A fitted model's guesses (not first-principles results):

When ZnGeSe2 (No. 160) is calculated with ML-HSE06 hybrid DFT, the estimated energy band gap is 1.5 eV.
When InMn2Mg3Li6Cl17 (No. 2) is calculated with ML-r2SCAN+rVV10, the estimated energy band gap is 3.0 eV.
When a neutral Fe vacancy in Y4FeSb2S10 (Pbcm) (Fe-rich) is calculated with ML-r2SCAN meta-GGA, the E_f is 0.3 eV.
We ran ML-r2SCAN, quasi-harmonic to first order on BaCO3 (barium carbonate) (No. 62) and found that its r²SCAN orientation-averaged coefficient of linear thermal expansion at 300 K is 18 ×10⁻⁶ K⁻¹.
When substitutional F on the O site (FO) in BaTiO3 (barium titanate) (No. 160) is calculated with ML-r2SCAN with HSE06 band edges (remark: further charges may be stable), the transition level ε(1+/0) measured from the VBM is 3.5 eV.
When an Al(110)/CdCN2(01-12) Schottky contact is calculated with ML-r2SCAN+rVV10 with HSE06 band edges (remark: this method failed a lab check), the Schottky barrier Φ_n is 1.4 eV.
When the CaSe(100)/BaZnF4(010) interface is calculated with ML-r2SCAN+rVV10 (remark: this method failed a lab check), the interfacial work of separation is 0.6 J/m².
When a neutral N vacancy in Zr4Ir2N (Fd-3m) (N-rich) is calculated with ML-r2SCAN meta-GGA, the E_f is 4.1 eV.
We ran ML-r2SCAN meta-GGA on Ti3SiC4 (No. 221) and found that its estimated energy band gap is 0.0 eV.
When amorphous 74.9SiO2-14.4CaO-8.2ZrO2-2.6B2O3 (mol%) is calculated with ML-r2SCAN meta-GGA (remark: a learned potential made the glass), the total dielectric constant (electronic + ionic) is 5.8.
We ran ML-r2SCAN with HSE06's shift on amorphous Hf92Sc4Si4 oxynitride with 50% N (remark: a learned potential made the glass; this method failed a lab check) and found that its estimated optical band gap E_g from the Tauc plot is 3.3 eV.
We ran ML-r2SCAN meta-GGA on Ga2Mg3Y (No. 71) and found that its G-modulus is 39 GPa.
We ran ML-r2SCAN with HSE06 band edges on substitutional N on the S site (NS) in Ag3PS4 (silver thiophosphate) (No. 31) (remark: further charges may be stable) and found that its acceptor ionization energy (0/1-) is 0.4 eV.
When PbTa on top of SiO2 is calculated with ML-r2SCAN meta-GGA (remark: a learned potential made the glass), the work of separation W_sep without relaxation is 0.1 J/m².
We ran ML-r2SCAN+rVV10 on GeI2F2 (No. 15) and found that its bulk modulus B_0 is 9 GPa.
We ran ML-r2SCAN meta-GGA on Rb2Sr2In2NiO8 (C2/c) (remark: without LO-TO splitting) and found that its maximum zone-center phonon frequency (no LO-TO splitting) is 634 cm-1.
When amorphous 25Ta2O5-40TiO2-35GeO2 (mol%) is calculated with ML-r2SCAN+rVV10 (remark: a learned potential made the glass), the density is 5.5 g/cm^3.
When the Ti4O5(001)/VN(100) interface is calculated with ML-r2SCAN+rVV10 (remark: this method failed a lab check), the interfacial work of separation is 2.9 J/m².
We ran ML-r2SCAN+rVV10 on the (001) facet of Sr2Sb2Se5 (No. 14) (from the bulk band edges) and found that its E_vac − E_VBM is 5.0 eV.
When In3Zr6Hf10Ba7 (No. 164) is calculated with ML-r2SCAN meta-GGA, the G-modulus is 19 GPa.
When WSe6ICl6 (No. 2) is calculated with ML-r2SCAN+U+rVV10 (remark: without LO-TO splitting), the maximum zone-center phonon frequency (no LO-TO splitting) is 350 cm-1.
When 1L-PtS2 contacted by 1T-TaS2 is calculated with ML-r2SCAN+rVV10, the ideal work of separation (unrelaxed) is 0.3 J/m².
We ran ML-r2SCAN+rVV10 on the (110) surface of CuCd2InS4 (I-4) and found that its surface formation energy is 0.7 J/m².
When amorphous Sb23S41Se36 is calculated with ML-r2SCAN+D3 (remark: a learned potential made the glass), the estimated bandgap without tail states is 1.2 eV.